Rough figures, taken from calculations and perturbed at random

θ-Al2O3, Si_Al by approximate hybrid DFT (HSE06) => charge-state transition level (-1/+1) referenced to the VBM 6.4 eV
zincblende ZnTe [F-43m], Mn_i migration, q=+2, unpaired electrons: 5 by approximate DFT (r2SCAN) => energy barrier for three-dimensional migration 0.33 eV
zincblende SiGe, (B_Ge–V_Ge) defect complex, alloy with ordered site occupancy by approximate hybrid DFT (HSE06) (remark: B_Ge–v_Ge(0) can rearrange into a lower defect; B_Ge–v_Ge(-1) can rearrange into a lower defect) => charge-state transition level (-1/0) referenced to the VBM 0.89 eV
c-Si, (P_Si–Sb_Si) defect complex by approximate hybrid DFT (HSE06) => charge-state transition level (+1/+2) referenced to the VBM 1.06 eV
α-quartz SiO2, (B_Si–Sn_Si) defect complex by approximate hybrid DFT (HSE06) => charge-state transition level (-1/0) referenced to the VBM 2.14 eV
bixbyite Sc2O3 [Ia-3], N_i migration, q=-3 by approximate DFT (r2SCAN) (remark: In r2SCAN a form with the displaced host atom further from the guest, or the host further rearranged, lies up to 0.3 eV below the lowest compact form) => energy barrier for three-dimensional migration 2.4 eV
ordered crystalline InGaZnO4 [P2/m], S_i migration, q=+2 by approximate DFT (r2SCAN) => migration barrier E_m in the [0 1 0] direction 1.83 eV
4H-SiC [P63mc], P on C's site next to S on C's site by approximate hybrid DFT (HSE06) => association energy (isolated defects minus complex) for neutral pair from neutral constituents -0.09 eV
monoclinic ZrO2 [P2_1/c], (Cl_O–F_i) defect complex by approximate hybrid DFT (HSE06) (remark: F_i can rearrange into a lower defect) => association energy (isolated defects minus complex) for E_F = E_v + E_g/2 0.75 eV
monoclinic HfO2, (S_O–H_i) defect complex by approximate hybrid DFT (HSE06) (remark: a level of S_O–H_i may be missing) => charge-state transition level (-1/+1) referenced to the VBM 3.65 eV
C [Fd-3m], Mg on C's site next to Mg on C's site by approximate hybrid DFT (HSE06) => association energy (isolated defects minus complex) for Mg_C^-1 + Mg_C^-1 → (Mg_C–Mg_C)^-2 4.21 eV
zinc-blende InP [F-43m], C on P's site next to a vacancy of P by approximate hybrid DFT (HSE06) => association energy (isolated defects minus complex) for neutral pair from neutral constituents 1.44 eV